Please note that all values here are machine-learned estimates of the indicated method's results, not actual calculations or measurements. Some random noise has been added.

ML-estimated HSE06 neutral-pair binding energy (positive when the pair is more stable than its separate neutral parts) for an extra Al atom between lattice sites paired with interstitial Ag at nearest-neighbour distance in SiGe (F-43m): 0.9 eV.
For one Mn atom in place of a host Si atom with Co on the Ge sublattice as its nearest neighbour in SiGe (F-43m), we find the ML-estimated HSE06 pair binding energy (energy of the isolated neutral defects minus that of the neutral pair) to be about 1.15 eV.
Here the interstitial trapping energy (energy before capture minus energy after, neutral charge states throughout) for Cu at an interstitial site bound to a vacancy with two Te on neighbouring lattice sites in germanium is given by ML-estimated HSE06 as about 2.4 eV.
Entry for Ca occupying one Ge site directly beside B at a site normally held by Ge in SiGe, ordered as zinc blende (the real alloy is random): ML-estimated HSE06 complex binding energy (sum of the two neutral formation energies minus that of the neutral pair) = 0.7 eV.
Going by ML-estimated HSE06, the total complex binding energy (summed formation energies of the neutral constituents minus that of the neutral cluster) for a complex of one vacancy and one Al and three C on adjoining lattice sites in silicon should be about 2.40 eV.
